Calculated results with some random noise added

Formula  Symmetry  System  Theory  Remark  Result
SiO2  P3221  K migration by the interstitial mechanism, α-quartz, charge +1  approximate r2SCAN  -  diffusion barrier (along [0 0 1]) 0.28 eV
Si-I  -  Au at a Si site beside Al substituting for Si  approximate HSE06  -  binding energy (positive if they attract) (between neutral defects) 1.09 eV
β-Ga2O3  -  Be_Ga-Mg_Ga pair  approximate HSE06  -  (0/-1) level measured from the valence band maximum 1.53 eV
alpha-Al2O3  R-3c  Ca_Al-F_O pair  approximate HSE06  -  charge-neutral pair binding energy 7.89 eV
GaN  P63mc  La migration by the interstitial mechanism, wurtzite, charge +3  approximate r2SCAN  In r2SCAN a form with the displaced host atom further from the guest, or the host further rearranged, lies up to 0.8 eV below the lowest compact form  migration barrier (within the (0 0 1) plane) 1.17 eV
baddeleyite-type HfO2  -  O vacancy beside Sr in place of one Hf atom  approximate HSE06  the host may rearrange around Sr_Hf–v_O(+2); a lower state of Sr_Hf–v_O(+2) may be missing; the host may rearrange around Sr_Hf(0)  fixed-charge binding energy (q = +2) 0.47 eV
Si3N4  -  interstitially diffusing Ti carrying total charge +2, β-phase, unpaired electrons: 2  approximate r2SCAN  -  activation energy for migration (along [0 0 1]) 0.45 eV
baddeleyite (ZrO2)  -  nearest-neighbour configuration of one Mg atom in place of a host Zr atom and one Mg atom in place of a host Zr atom  approximate HSE06  the host may rearrange around Mg_Zr–Mg_Zr(0)  binding energy for Mg_Zr(0) + Mg_Zr(0) → Mg_Zr–Mg_Zr(0) 1.08 eV
HfSiO4  I41/amd  substitutional Al on the Si site directly beside one Ti atom in place of a host Hf atom  approximate HSE06  -  pair binding energy (Al_Si(-1) + Ti_Hf(-1) → Al_Si–Ti_Hf(-2)) -0.62 eV
zinc-blende GaAs  F-43m  complex of carbon in place of one arsenic atom and substitutional selenium on the arsenic sublattice  approximate HSE06  -  binding energy (positive if they attract) (C_As(-1) + Se_As(+1) → C_As–Se_As(0)) 0.52 eV
bixbyite In2O3  -  Zr on the In site beside Hf on the In site  approximate HSE06  -  binding energy for all-neutral constituents -0.03 eV
bixbyite Y2O3  -  vacant Y site beside an Al_Y substitution  approximate HSE06  -  binding energy (positive if they attract) (Fermi level at mid-gap) 0.25 eV
InGaZnO4  P2/m  N_O-V_Zn pair, an ordered alloy  approximate HSE06  the host may rearrange around N_O–v_Zn(+5); N_O–v_Zn(+5) may not be converged; N_O–v_Zn can rearrange into a lower defect; N_O(+4) may not be converged; the host may rearrange around v_Zn(+1); a lower state of v_Zn(+1) may be missing  binding energy for N_O(+4) + v_Zn(+1) → N_O–v_Zn(+5) 3.85 eV
HfZrO4  Pc  one W atom in place of a host Hf atom next to one Al atom in place of a host Hf atom, an ordered alloy  approximate HSE06  some electrons of Al_Hf–W_Hf(-4) may be the host's own; Al_Hf–W_Hf(-4) may not be converged; some electrons of Al_Hf–W_Hf(-5) may be the host's own; Al_Hf–W_Hf(-5) may not be converged  energy of the -4/-5 transition above the valence band top 5.29 eV
fluorite CaF2  -  vacancy on the calcium site next to a V_F vacancy  approximate HSE06  -  pair binding energy (v_Ca(-2) + v_F(+1) → v_Ca–v_F(-1)) 1.59 eV
hexagonal La2O3  P-3m1  complex of the Zr_La substitutional defect and the La monovacancy at nearest-neighbour separation  approximate HSE06  -  -2/-3 thermodynamic level below the CBM 0.36 eV